Estimated by a model fitted to DFT

With ML-r2SCAN, we obtain for the +3 state of mobile interstitial As in anatase TiO2 a migration barrier of 1.52 eV.